- tetraberyllium boride/germanium(001) metal-semiconductor junction: ML-r2SCAN with HSE06 band edges (remark: this method failed a lab check) n-SBH 0.5 eV
- Ca$_3$Pd$_2$Ga$_4$ intermetallic [C2/m, no. 12]: ML-DFT (r2SCAN) predicted band gap E$_g$ 0.0 eV
- BaAu4Sn12 [Im-3], (310) surface: ML-DFT (r2SCAN) E$_{vac}$ − E$_F$ 4.1 eV
- magnesium ruthenium oxide Mg$_2$RuO$_4$ [P4$_1$22, no. 91]: ML-hybrid DFT (HSE06) high-frequency dielectric constant 4.5
- BaBiAgSe2S [Cmcm], (130) surface, from the bulk band edges: ML-hybrid DFT (HSE06) ionization energy 4.8 eV
- Pb(001) on AlF3(10−10) (rhombohedral trifluoride structure): ML-r2SCAN+rVV10 with HSE06 band edges n-SBH 1.7 eV
- elemental ruthenium [P6$_3$/mmc, no. 194], dilute Nb solute: ML-DFT (r2SCAN) E$_{sol}$ relative to the pure solute element -0.6 eV
- CaMo$_2$O$_6$Zn [R$\bar{3}$, no. 148]: ML-r2SCAN+U B$_0$ 148 GPa
- TaPt$_3$/AlGaN$_2$(10$\bar{1}$0) metal-semiconductor junction: ML-DFT (r2SCAN) interface energy per unit area 1.8 J/m²
- columbium, dilute Mo solute: ML-DFT (r2SCAN) E$_{sol}$ relative to the pure solute element -0.3 eV
- boron arsenide (111)B covered by technetium(0001): ML-r2SCAN+rVV10 with HSE06 band edges (remark: this method failed a lab check) n-SBH 1.2 eV
- tetragonal barium titanate (110) on top of SnF$_3$(110), lattice match 3: ML-r2SCAN+rVV10 (remark: this method failed a lab check) interface separation energy 1.3 J/m²
- SrAl$_2$Sn$_2$ intermetallic [P4/nmm, no. 129]: ML-DFT (r2SCAN) Drude plasma frequency 5.4 eV
- CaGeMg$_8$Sn$_7$Sr$_7$ [P$\bar{6}$2m, no. 189]: ML-DFT (r2SCAN) formation energy from the elements -0.6 eV per atom
- LaCu$_2$(0001) on top of titanium nitride (100): ML-r2SCAN+rVV10 (remark: this method failed a lab check) interface separation energy 1.8 J/m²
- calcium strontium arsenide Ca$_2$Sr$_3$As$_4$ [P2$_1$/c, no. 14], C$_\text{As}$, in the growth regime where the defect forms most readily: ML-r2SCAN+rVV10 with HSE06 band edges (remark: further charges may be stable) formation energy (E$_F$ = E$_g$/2) 3.3 eV
- Zr [P63/mmc], dilute V solute: ML-DFT (r2SCAN) E$_{sol}$ relative to the pure solute element 0.6 eV
- Al$_7$At$_2$CaTe$_{14}$Zn$_7$ [P1, no. 1]: ML-r2SCAN and r2SCAN+rVV10 high-frequency dielectric constant 7.1
- silver gallium sulfide Ag$_9$GaS$_6$ [P1, no. 1], interstitial gallium diffusion, ion charge: 2, path: the easiest: ML-r2SCAN+rVV10 on a learned potential's paths diffusion barrier 0.6 eV
- osmium(0001)/titanium dioxide (110) (brookite structure): ML-r2SCAN+rVV10 with HSE06 band edges n-SBH 0.6 eV
- VFeSb(110) on top of t-ZrO$_2$(001), lattice match 3: ML-r2SCAN+rVV10 (remark: this method failed a lab check) interface separation energy 1.6 J/m²
- C$_3$Si$_{28}$V [I$\bar{4}$3m, no. 217]: ML-DFT (r2SCAN) ρ(300 K) 81 μΩ cm
- TbNiGa$_2$ intermetallic [Cmcm, no. 63]: ML-DFT (r2SCAN) B$_0$ 104 GPa
- rubidium silver mercury bromide Rb$_3$Ag$_2$HgBr$_9$ [P$\bar{3}$m1, no. 164]: ML-r2SCAN+rVV10 shear modulus μ 11 GPa